Estimates, from a fitted model

Table. ML-estimated band gap energy [eV].
BGaSe₉Y₄: 1.9
Yb4GaAgS8: 1.9
GeSiTe₃: 0.8
cesium rubidium mercury bromide Cs₀.₉₅Rb₀.₀₅HgBr₃ [P3₂]: 3.0
sodium bismuth fluoride Na₅BiF₈: 5.1
YPdBi0.9As0.1 [F-43m]: 0.10
Rb3AsSe3 [R3m]: 2.3
Ba1.724H2.447Br0.05Cl0.95: 3.2